Within an ML model of the study of a defect (r2SCAN+rVV10, against HSE06's band edges), Si on Ga's site in AgMg2GaTe4 in I-42m (remark: further charges may be stable) is found to have an E_form (mid-gap Fermi level, growth conditions favoring the defect) of 0.69 eV.
A H_i center in orthorhombic InSiAs in Imm2 was studied in an ML model of the study of a defect (r2SCAN+rVV10, against HSE06's band edges) (remark: further charges may be stable), where its E_form (mid-gap Fermi level, growth conditions favoring the defect) equals 1.59 eV.
A H_i center in trigonal MgZnO2 in P3m1 was studied in an ML model of the study of a defect (r2SCAN, against HSE06's band edges, with one trapped carrier's self-interaction removed) (remark: further charges may be stable), where its E_form (mid-gap Fermi level, growth conditions favoring the defect) equals 0.73 eV.
Within ML-r2SCAN+rVV10 with HSE06 band edges, a Va_Cd center in tetragonal MgHg2CdTe4 in I-42m (in the growth that favours it most) (remark: further charges may be stable) is found to have a formation energy ΔE_f with the Fermi level at the center of the bandgap of 1.22 eV.
A P_Si center in tetragonal BeZnSi2As4 in I-4 was studied in an ML model of the study of a defect (r2SCAN, against HSE06's band edges) (remark: further charges may be stable), where its E_form (mid-gap Fermi level, growth conditions favoring the defect) equals 1.07 eV.
Within ML-r2SCAN with HSE06 band edges, Hf on As's site in ZnHfAs2 in I-42d (in the growth that favours it most) (remark: further charges may be stable) is found to have a formation energy ΔE_f with the Fermi level at the center of the bandgap of 3.84 eV.
Within an ML model of the study of a defect (r2SCAN, against HSE06's band edges), a Ru_Mo center in orthorhombic Y2Mo3O12 in Pba2 (remark: further charges may be stable) is found to have an E_form (mid-gap Fermi level, growth conditions favoring the defect) of 3.60 eV.
A Ti_W center in trigonal LiWSbO6 in P312 was studied in an ML model of the study of a defect (r2SCAN, against HSE06's band edges, with one trapped carrier's self-interaction removed) (remark: further charges may be stable), where its E_form (mid-gap Fermi level, growth conditions favoring the defect) equals 2.16 eV.